Machine-learning estimates, not calculations

Formula, Theory, Remark, Work of separation [J/m2]
Ta₂C(0001) on a ScPd₃(111) substrate, ML-estimated r2SCAN+rVV10, -, 4.37
Fm-3m VH2(111) on P4/mmm FePt(101), ML-estimated r2SCAN+rVV10, -, 3.14
Fe₂O₃(101̄1) on a CaO(100) substrate, ML-estimated r2SCAN+rVV10, -, 1.31
Ag(100) on a BaPdS₂(110) substrate, ML-estimated r2SCAN+rVV10, this method failed a lab check: work of separation, 0.78
SrN₆(001) on a hexagonal GaN(0001)A substrate, ML-estimated r2SCAN+rVV10, -, 1.1
C2/c Cu6Sn5(100) on Cmcm CaPtO3(010), ML-estimated r2SCAN+rVV10, this method failed a lab check: work of separation, 2.88
C2/m CuAl(001) on Fm-3m GdSb(100), ML-estimated r2SCAN+rVV10, -, 1.7
AgMg(110) on O-ended PdCoO2(0001) (delafossite structure), ML-estimated r2SCAN+rVV10, "this method has passed no lab check, and failed one on pairs that react", 3.96